* Nb2(CrO4)3 [C2/c], neutral Cr vacancy, Cr-rich: ML-r²SCAN formation energy 7.7 eV
* Au1 Ba4 Pd2 Sr3 [P2_1/m]: ML-r²SCAN E_form -0.4 eV atom⁻¹
* ScZrPb6 [Amm2]: ML-r²SCAN E_form -0.2 eV atom⁻¹
* C1 Co2 Er2 Si1 Sn1 [Cm]: ML-HSE06 (remark: 4f levels left out) predicted E_gap 0.0 eV
* Cu5 Pd2 Zn1 [Pbam]: ML-r²SCAN plasma energy 5.9 eV
* O1 S2 Y2 [P2_1/c], interstitial H (H(i)), at the defect's most favorable μ limit: ML-r²SCAN with HSE06 band edges (remark: further charges may be stable) formation energy with the Fermi level at midgap 1.6 eV
* Ba2MgCu2HgO6 [P4/mmm], (103) surface, from the bulk band edges: ML-HSE06 E_vac − E_VBM 4.9 eV
* Bi3 O4 [Cmmm], (010) slab: ML-r²SCAN surface formation energy 0.1 J/m²
* Mn1 Rh1 Sr2 [Amm2]: ML-r²SCAN plasma energy 2.4 eV
* Ni2 Si1 Zr2 [C2/c]: ML-r²SCAN E_form -0.7 eV atom⁻¹
* crystalline RuAg deposited on HfO2, with 4.5 O/nm² at the interface: ML-r²SCAN (remark: a learned potential made the glass) unrelaxed work of separation 2.2 J/m²
* N1 Pt1 Tl2 Zr3 [Imm2]: ML-PBEsol rigidity modulus 57 GPa